Estimates for ideal, clean interfaces

With ML-r²SCAN+rVV10, we obtain for Pd (111)/C54-structured TiSi2 (010) (remark: this method has passed no lab check, and failed one on pairs that react) a separation work of 4.21 J/m2.

With ML-r²SCAN+rVV10, we obtain for tetragonal ZnGa2Se4 (100)/cubic MgAl2O4 (100) an ideal work of separation (W_sep) of 0.98 J/m2.

With ML-r²SCAN+rVV10, we obtain for hexagonal Hf (10-11)/rock-salt TbN (100) (remark: this method failed a lab check: work of separation) an ideal work of separation (W_sep) of 2.99 J/m2.

With ML-r²SCAN+rVV10, we obtain for AuCu3-type TmIn3 (110)/fcc Co (100) an ideal work of separation (W_sep) of 2.6 J/m2.

With ML-r²SCAN+rVV10, we obtain for monoclinic Pt3Si (10-1)/hexagonal Ru (10-10) an ideal work of separation (W_sep) of 4.17 J/m2.

With ML-r²SCAN+rVV10, we obtain for tetragonal WSi2 (110)/tetragonal V3B2 (110) an ideal work of separation (W_sep) of 5 J/m2.

Calculations on cubic CuCl (110)/orthorhombic GeSe (001) with ML-r²SCAN+rVV10 yield an ideal work of separation (W_sep) of 0.4 J/m2.

Calculations on skutterudite IrAs3 (110)/rhombohedral Ba2BiSbO6 (11-20) with ML-r²SCAN+rVV10 yield an ideal work of separation (W_sep) of 0.93 J/m2.

Calculations on rock-salt ErAs (100)/cubic Ir (100) with ML-r²SCAN+rVV10 yield an ideal work of separation (W_sep) of 3.26 J/m2.

Calculations on C15 YPt2 (100)/cubic Ir3Ge7 (100) with ML-r²SCAN+rVV10 yield an ideal work of separation (W_sep) of 2.63 J/m2.

Calculations on trigonal CdAs2O6 (10-10)/tetragonal TeO2 (100) with ML-r²SCAN+rVV10 yield an ideal work of separation (W_sep) of 0.55 J/m2.

Calculations on antifluorite Rh2P (110)/cubic CeO2 (110) with ML-r²SCAN+rVV10 (remark: this method failed a lab check: work of separation) yield an ideal work of separation (W_sep) of 1.82 J/m2.

With ML-r²SCAN+rVV10, we obtain for tetragonal BAsO4 (100)/trigonal Se (10-10) an ideal work of separation (W_sep) of 0.22 J/m2.

With ML-r²SCAN+rVV10, we obtain for Sb (0001)/Mo2C (110) (remark: this method has passed no lab check, and failed one on pairs that react) a separation work of 2.25 J/m2.

Calculations on PbFCl-type BaHCl (001)/cubic LiBr (100) with ML-r²SCAN+rVV10 yield an ideal work of separation (W_sep) of 0.22 J/m2.

Calculations on tetragonal Cu2CdSiTe4 (001)/rhombohedral KLaO2 (0001) with ML-r²SCAN+rVV10 yield an ideal work of separation (W_sep) of 0.27 J/m2.

With ML-r²SCAN+rVV10, we obtain for Fe (110)/SnO (001) (remark: this method failed a lab check: a work of adhesion's change between two substrates) a separation work of 1.81 J/m2.

With ML-r²SCAN+rVV10, we obtain for Rh(111) on CeO2(111) (fluorite structure) (remark: this method failed a lab check: a work of adhesion's change between two substrates) a separation work of 1.68 J/m2.

Calculations on α-Ti3AlC2 (0001)/MoSi2-type OsAl2 (101) with ML-r²SCAN+rVV10 (remark: this method failed a lab check: work of separation) yield an ideal work of separation (W_sep) of 3.81 J/m2.

Calculations on orthorhombic PtSi (011)/L12 ThRh3 (100) with ML-r²SCAN+rVV10 yield an ideal work of separation (W_sep) of 4.64 J/m2.

With ML-r²SCAN+rVV10, we obtain for hexagonal WSe2 (0001)/orthorhombic CsCuO (110) an ideal work of separation (W_sep) of 0.27 J/m2.

Calculations on α-V2C (110)/hexagonal AlB2 (10-11) with ML-r²SCAN+rVV10 yield an ideal work of separation (W_sep) of 4.44 J/m2.

With ML-r²SCAN+rVV10, we obtain for Ti (0001)/LiCl (001) (remark: this method failed a lab check: a work of adhesion's change between two substrates) a separation work of 0.57 J/m2.

Calculations on AgMg (110)/InTaO4 (−111) with ML-r²SCAN+rVV10 (remark: this method failed a lab check: a work of adhesion's change between two substrates) yield a separation work of 1.36 J/m2.